Zn3AlAs3 (P-4m2) | ML-r2SCAN+rVV10 | bulk modulus B0 73 GPa
Fe6CoMn (R-3m) | ML-r2SCAN meta-GGA | ωp 5.10 eV
amorphous La75Ga15Hf10 oxide | ML-r2SCAN meta-GGA (remark: a learned potential made the glass) | total dielectric constant (electronic + ionic) 23.9
Rb2B2Te5 (Pbcn), temperature: 300 | ML-r2SCAN meta-GGA | isotopically pure average lattice thermal conductivity at 300 K (r2SCAN, BTE) 0.286 W/mK
Sn(100)/rock salt-type MgO(001) interface | ML-r2SCAN+rVV10 with HSE06 band edges | Ec − EF at the interface 3.94 eV
Nb2ZnAl7 (Amm2) | ML-r2SCAN meta-GGA | ωp 3.22 eV
La2Mg3N4 (R-3m) | ML-r2SCAN meta-GGA | high-frequency relative permittivity 6.97
Hf3Sn2GeBr18 (P-31c) | ML-r2SCAN+rVV10 | CBM effective mass 4.0 m0
H-terminated diamond(111) contacted by ZrRu | ML-r2SCAN with HSE06 band edges (remark: this method failed a lab check) | Ec − EF at the interface 3.93 eV
Be5Sb2Te4 (I41/amd), Cl on Te's site, in the growth that favours it most | ML-r2SCAN+rVV10 with HSE06 band edges (remark: further charges may be stable) | E_form (EF at midgap) 1.64 eV
Ta5GaRu2(100) slab (I4/mcm) | an ML model of the study of adsorption in HSE06+D4 (starting from r2SCAN's structures) | HSE06-D4 Ead of O -2.93 eV
InAs(001) contacted by TiAl | ML-r2SCAN meta-GGA | interface energy E_int 0.30 J/m2
W18CS35 (P3m1) | ML-r2SCAN meta-GGA | r2SCAN high-frequency relative permittivity 10.8
ZnO(10-10) contacted by Zr2Rh | ML-r2SCAN with HSE06 band edges (remark: this method failed a lab check) | Ec − EF at the interface -0.25 eV
K2Rb2SnI2Br4 (C2) | ML-r2SCAN+rVV10 | mh 1.81 m0
melt-quenched amorphous W–Se–S (52 at.% W, 19 at.% Se and 29 at.% S) | ML-r2SCAN+rVV10 (remark: a learned potential made the glass) | density 11.02 g cm⁻³
Mg2MnMo2V3O2(PO4)4(OH)F (P1) | ML-r2SCAN+U | shear modulus 45.8 GPa
monolayer WS2 on Ti2CCl2 | ML-r2SCAN+rVV10 | unrelaxed W_sep 0.30 J/m2
CoRhF6 (C2) | ML-r2SCAN+U | mh 6.5 m0
La3ScO6 (Ia-3), Sc/La site exchange, charge: 0 | ML-r2SCAN meta-GGA | ΔE for site exchange of a nearby atom pair 0.13 eV
TeS4O14 (P21/c) | ML-r2SCAN meta-GGA | mh 10.7 m0
TaRuAu2 (I4/mmm) | ML-r2SCAN meta-GGA | E_form -0.09 eV/atom
Rh4Mg3Ge (Pm) | ML-r2SCAN meta-GGA | bulk modulus B0 146 GPa
Nb3Ge (P42/n), neutral Ge vacancy, Ge-rich | ML-r2SCAN meta-GGA | ΔEf 3.99 eV
Y0.5Bi0.5ScO3/AgNbO3 heterojunction (substrate: BaZrO3(001)) | an ML model of a dielectric-dependent hybrid+SOC (remark: this method failed a lab check) | valence band offset (Y0.5Bi0.5ScO3 relative to AgNbO3) -0.11 eV
In0.25Al0.3125Ga0.4375As0.6875Sb0.3125/In0.1875Ga0.8125As heterojunction (substrate: MgS0.5Se0.5(110)) | ML-HSE06+SOC (remark: this method failed a lab check) | valence band offset (In0.25Al0.3125Ga0.4375As0.6875Sb0.3125 relative to In0.1875Ga0.8125As) 0.27 eV
monolayer phosphorene on Td-WTe2 | ML-r2SCAN+rVV10 | unrelaxed W_sep 0.30 J/m2
Na2LiO4 (P21/c) | ML-r2SCAN+U, with HSE06's ε∞ | total (electronic + ionic) dielectric constant 6.31
melt-quenched amorphous SnWGaOx (Sn:W:Ga = 71:16:13) | ML-r2SCAN+rVV10 (remark: a learned potential made the glass) | density 6.46 g cm⁻³
Eu4Hf4I7Cl21 (P21) | ML-HSE06 hybrid DFT | estimated bandgap energy 0.59 eV
Ba8PdAu3 (R-3m) | ML-r2SCAN+rVV10 | bulk modulus B0 13.6 GPa
Sr2TiO4 (I4/mmm), Bi dopant on an O site (Bi_O) | an ML model of the study of a defect (r2SCAN, against HSE06's band edges) (remark: further charges may be stable) | defect formation energy at mid-gap under the most favorable growth conditions 2.31 eV